Values estimated by a neural network for known or invented materials (not simulated directly):

Compound  Functional  Remark  Electron barrier [eV]
VIr3 on Si(110), with segregated Sr  ML-r2SCAN with HSE06 band edges  this method failed a lab check  0.55